Compound	Space group	Case	Theory	Remark	Result
F8 Sn1 Sr2	Cm	(101) surface, from the bulk band edges	ML-HSE06	-	ionization potential 10.1 eV
CaBi2ZrSe6	P2/c	-	ML-r2SCAN	-	predicted band gap 1.3 eV
Bi1 P1 Rh2 Y2	Cmce	-	ML-r2SCAN	-	formation energy -1.1 eV per atom
MoCoTeO6 bilayer	-	-	ML-r2SCAN+rVV10	this method failed a lab check	work of separation 0.54 J/m²